Machine-learning estimates, not calculations

crystal, theory, remark, work of separation [J m-2]
Im-3m W(110) on Fm-3m PrN(100), estimated r²SCAN+rVV10, this method failed a lab check: work of separation, 2.5
orthorhombic WTe2 (001) deposited on hexagonal Nb2AlC (10-10), estimated r²SCAN+rVV10, -, 0.9
rhombohedral Ni3S2 (10-11) deposited on monoclinic AlWO4 (20-1), estimated r²SCAN+rVV10, this method failed a lab check: work of separation, 0.6
cubic NdTe (100) deposited on SiO2 (110) [I-42d], estimated r²SCAN+rVV10, this method failed a lab check: work of separation, 1.6
tetragonal Si3Ge (110) [diamond structure (100)] deposited on trigonal CaI2 (0001), estimated r²SCAN+rVV10, -, 0.2
cubic RbCaF3 (100) deposited on hexagonal SrAgP (0001), estimated r²SCAN+rVV10, -, 1
tetragonal V3S (100) deposited on cubic Pb (110), estimated r²SCAN+rVV10, -, 1.9
P42/mnm V8N(100) on Fd-3m LiZn(100), estimated r²SCAN+rVV10, -, 2.7